Machine-learning estimates, not calculations

estimated r2SCAN+rVV10 gives C49 ZrSi2(001) on cubic ZnS(110) (remark: this method failed a lab check: work of separation) a work of separation of 0.92 J/m2.
estimated r2SCAN+rVV10 predicts that orthorhombic Co2Si(001) on cubic LiI(100) (remark: this method failed a lab check: work of separation) has a work of separation of 0.62 J/m2.
estimated r2SCAN+rVV10 gives Fm-3m Cu(111) on P42/mnm RuO2(110) a work of separation of 1.96 J/m2.
estimated r2SCAN+rVV10 predicts that bcc K(100) on bcc Nb(110) has a work of separation of 0.77 J/m2.